Estimates, from a fitted model

compound | ML-estimated formation enthalpy per atom [eV/atom]
ordered InTe$_{0.75}$S$_{0.25}$ (P6$_{3}$mc) | -0.45
Ag$_{4}$NiO$_{3}$ | -0.44
GdCoO3 | -2.6
NaH$_{2}$BrO$_{3}$ | -0.74
SnTe$_{2}$ (tin ditelluride) | -0.21
Pm-3m MgSi$_{3}$ | 0.07
Mn$_{7}$Te$_{12}$Ge | -0.42
Yb$_{5}$P$_{3}$ | -1.3